Surrogate-model predictions

At the ML-predicted HSE level, Ca on Si's site next to interstitial Na in α-quartz SiO2 (P3221) shows a pair binding energy (energy cost of separating the pair) for EF at the VBM of -0.02 eV.
At the ML-estimated HSE level, a B_Al-O_N pair in AlN shows a pair binding energy (energy cost of separating the pair) for EF at midgap of 0.73 eV.
According to ML-HSE, a Fe_Be-N_O pair in wurtzite BeO has a pair binding energy (energy cost of separating the pair) for neutral defects of 2.75 eV.
At the ML-estimated HSE level, a Cu_Ge-Li_i pair in α-quartz GeO2 (P3_121, trigonal) shows a pair binding energy (energy cost of separating the pair) for (Cu_Ge-Li_i) (q = +1) from Cu_Ge (q = 0) + Li_i (q = +1) of 0.74 eV.
At the ML-r²SCAN level, vacancy-assisted diffusion of substitutional Cl on N sites in GaN (charge state +1) shows a migration barrier of 4.24 eV.
According to estimated HSE, a Li_Al-Si_Al pair in corundum (Al2O3) (remark: shallow levels aren't counted) has a (+1/0) charge transition level above the VBM of 0.88 eV.
At the ML-predicted HSE level, a N_O-Sn_Al pair in rhombohedral LaAlO3 (R-3c, rhombohedral) (remark: shallow levels aren't counted) shows a (+2/+1) charge transition level above the VBM of 1.13 eV.
At the estimated HSE level, O on C's site next to interstitial Co in 3C-SiC (F-43m) shows a pair binding energy (energy cost of separating the pair) for (O_C-Co_i) (q = +3) from O_C (q = +2) + Co_i (q = +1) of -1.15 eV.
At the ML-estimated HSE level, Ca on La's site next to Lu on La's site in hexagonal La2O3 (P-3m1) shows a pair binding energy (energy cost of separating the pair) for (Ca_La-Lu_La) (q = 0) from Ca_La (q = 0) + Lu_La (q = 0) of 0.2 eV.
According to ML-estimated HSE, a Sr_Hf-Na_i pair in monoclinic HfO2 (P2_1/c, monoclinic) has a pair binding energy (energy cost of separating the pair) for EF at midgap of 0.66 eV.
At the ML-predicted r²SCAN level, interstitial Pt (Pt_i) diffusion in ZnSe (charge state +2) shows a migration barrier of 0.77 eV.
According to ML-HSE, a Cu_Sn-N_O pair in rutile SnO2 (remark: shallow levels aren't counted) has a (0/-1) charge transition level below the CBM of 0.83 eV.
According to ML-estimated r²SCAN, vacancy-assisted diffusion of substitutional As on O sites in monoclinic ZrO2 (charge state +1) has a migration barrier of 2.66 eV.
According to ML-estimated HSE, a Ge_Ga-Co_i pair in GaAs has a pair binding energy (energy cost of separating the pair) for (Ge_Ga-Co_i) (q = 0) from Ge_Ga (q = +1) + Co_i (q = +1) + 2 e⁻ of -0.18 eV.
At the surrogate HSE level, an In_Ge-Cu_i pair in Ge shows a pair binding energy (energy cost of separating the pair) for neutral defects of 1.12 eV.
At the ML-estimated HSE level, a Li_Zn-Y_Ga pair in InGaZnO4 (P2/m, monoclinic) (alloy with ordered site occupancy) shows a pair binding energy (energy cost of separating the pair) for (Li_Zn-Y_Ga) (q = 0) from Li_Zn (q = 0) + Y_Ga (q = 0) of 0.19 eV.